Estimated by a model fitted to DFT

compound; space group; case; method; remark; result
monoclinic HfO2; -; complex of W at a site normally held by Hf and K substituting for Hf at nearest-neighbour separation; surrogate HSE06; -; defect-pair binding energy for K_Hf(-3) + W_Hf(0) → K_Hf–W_Hf(-3) 0.25 eV
monoclinic ZrO2; -; P on O's site next to interstitial Na; ML-estimated HSE06; shallow levels aren't counted; transition level above valence band (0/-2) 5.21 eV
α-quartz SiO2; P3221; Na at a Si site paired with a Zr_Si substitution; estimated HSE06; -; binding energy of the complex formed via Na_Si(-3) + Zr_Si(0) → Na_Si–Zr_Si(-3) 0.25 eV
In2O3; -; Nb_int [+5], bixbyite; surrogate HSE06; -; migration barrier 1.58 eV